According to ML-r²SCAN, CuPrAs2 (P4/nmm) has a density of 7.33 g/cm³.

At the ML-r2SCAN+rVV10 level, C13H13ClOS (Pc) shows a density of 1.43 g/cm³.

According to ML-r²SCAN, Fe4Ti4ZrHfSb6 (R-3m) has a density of 7.80 g/cm³.

At the ML-r²SCAN level, Ni5CuMgLa10 (I-4) shows a density of 6.31 g/cm³.

At the ML-r²SCAN level, TaCa3N3 (P6_3/m) shows a density of 4.61 g/cm³.

At the ML-r²SCAN level, RbPb2IO6 (P21/c) shows a density of 7.10 g/cm³.

According to ML-r²SCAN, Zn4CuPd3 (P4/mmm) has a density of 9.8 g/cm³.

According to ML-r2SCAN+rVV10, LaBa3Te4 (Cmmm) has a density of 5.49 g/cm³.

At the ML-r2SCAN+rVV10 level, In2Ca3P4 (C2/c) shows a density of 3.62 g/cm³.

At the ML-r2SCAN+U level, Sc6Ni3Bi2SbO18 (I4mm) shows a density of 5.96 g/cm³.

According to ML-r2SCAN+rVV10, PdAgBr4 (C2/c) has a density of 5.55 g/cm³.

At the ML-r2SCAN+rVV10 level, Y6KTi2S3 (C2/m) shows a density of 4.12 g/cm³.